Machine-learning estimates, not calculations

α-Pt2Si (112) on top of γ-Bi2MoO6 (100)
functional: ML-estimated r²SCAN+rVV10
remark: this method failed a lab check: work of separation
W_sep: 1 J/m²

orthorhombic Ag2BaSnS4 (100) on top of β-PbF2 (111)
functional: ML-estimated r²SCAN+rVV10
W_sep: 0.7 J/m²

hexagonal Mo2GaC (0001) on top of 413 MAX phase AlTi4N3 (0001)
functional: ML-estimated r²SCAN+rVV10
W_sep: 6.4 J/m²

I4/mcm Ta2Ni(110) on P63/mmc MoSe2(0001)
functional: ML-estimated r²SCAN+rVV10
remark: this method failed a lab check: work of separation
W_sep: 1.7 J/m²

hexagonal Pt2Ge (10-10) on top of monoclinic Te2O5 (10-1)
functional: ML-estimated r²SCAN+rVV10
remark: this method failed a lab check: work of separation
W_sep: 1.3 J/m²

hexagonal Ta4AlC3 (0001) on top of triclinic HfZrO4 (001) [baddeleyite (001)]
functional: ML-estimated r²SCAN+rVV10
remark: this method failed a lab check: work of separation
W_sep: 2.6 J/m²

NiAl(110) on GeO2(0001) (quartz structure)
functional: ML-estimated r²SCAN+rVV10
remark: this method failed a lab check: a work of adhesion's change between two substrates
W_sep: 0.5 J/m²

P63/mmc Ti(0001) on Pbcn BiVO4(001)
functional: ML-estimated r²SCAN+rVV10
remark: this method failed a lab check: work of separation
W_sep: 4.2 J/m²

hexagonal Sc5Si3 (0001) on top of monoclinic Gd3BiO3 (001)
functional: ML-estimated r²SCAN+rVV10
remark: this method failed a lab check: work of separation
W_sep: 2.2 J/m²

ZrSi2-type HfGe2 (010) on top of tetragonal Mo2B (001)
functional: ML-estimated r²SCAN+rVV10
W_sep: 4.6 J/m²

hexagonal Tc (0001) on top of cubic Cu3Au (111)
functional: ML-estimated r²SCAN+rVV10
W_sep: 4.2 J/m²

tetragonal MnAl (001) on top of cubic CoSi (100)
functional: ML-estimated r²SCAN+rVV10
W_sep: 3.9 J/m²

orthorhombic AuSn4 (010) on top of L10 MnPt (001)
functional: ML-estimated r²SCAN+rVV10
W_sep: 2.8 J/m²

film of Fe (110) on YPO4 (100)
functional: ML-estimated r²SCAN+rVV10
remark: this method failed a lab check: a work of adhesion's change between two substrates
W_sep: 1 J/m²

cubic Ni3Ge (100) on top of anti-ThCr2Si2-type Gd2BiO2 (101)
functional: ML-estimated r²SCAN+rVV10
W_sep: 2.2 J/m²

Pm-3m Ti3AlN(100) on Fm-3m Rh(100)
functional: ML-estimated r²SCAN+rVV10
W_sep: 5.1 J/m²

P63/mmc Be(10-11) on P4/mcc NbTe4(111)
functional: ML-estimated r²SCAN+rVV10
W_sep: 1.2 J/m²

monoclinic BaBiO3 (10-1) on top of cubic PbSe (110)
functional: ML-estimated r²SCAN+rVV10
W_sep: 0.8 J/m²

Im-3m Ta(110) on R-3c InF3(01-12)
functional: ML-estimated r²SCAN+rVV10
remark: this method failed a lab check: work of separation
W_sep: 2.5 J/m²

Fm-3m TbTe(100) on P4/mmm K2PdCl4(001)
functional: ML-estimated r²SCAN+rVV10
remark: this method failed a lab check: work of separation
W_sep: 0.8 J/m²

I-42d CuGaSe2(101) on Pm-3m CsCl(110)
functional: ML-estimated r²SCAN+rVV10
W_sep: 0.3 J/m²

Fm-3m MgO(100) on Pnma CaZrO3(100)
functional: ML-estimated r²SCAN+rVV10
W_sep: 0.8 J/m²

rhombohedral Bi (01-12) on top of cubic RhSi (110)
functional: ML-estimated r²SCAN+rVV10
W_sep: 1.2 J/m²

β-W (111) on top of tetragonal Ta4N5 (100)
functional: ML-estimated r²SCAN+rVV10
W_sep: 4.7 J/m²

Fm-3m Co2MnAl(100) on P4/nmm LaSF(101)
functional: ML-estimated r²SCAN+rVV10
remark: this method failed a lab check: work of separation
W_sep: 1.8 J/m²

rhombohedral LiPb (10-11) on top of hcp Er (10-11)
functional: ML-estimated r²SCAN+rVV10
W_sep: 2.1 J/m²

tetragonal SrGa4 (101) on top of hexagonal Sm (0001)
functional: ML-estimated r²SCAN+rVV10
W_sep: 2.2 J/m²

monoclinic HfO2 (10-1) on top of tetragonal BaTe2 (112)
functional: ML-estimated r²SCAN+rVV10
W_sep: 1 J/m²

CsCl-type PrHg (100) on top of cubic InP (110)
functional: ML-estimated r²SCAN+rVV10
remark: this method failed a lab check: work of separation
W_sep: 2.1 J/m²

P63/mmc Pr(0001) on P42/mnm MoO2(001)
functional: ML-estimated r²SCAN+rVV10
W_sep: 3 J/m²

orthorhombic Ag3Sn (100) on top of trigonal SrMg2N2 (0001)
functional: ML-estimated r²SCAN+rVV10
remark: this method failed a lab check: work of separation
W_sep: 1 J/m²

orthorhombic Si2N2O (010) on top of rhombohedral Fe2O3 (0001)
functional: ML-estimated r²SCAN+rVV10
W_sep: 2.5 J/m²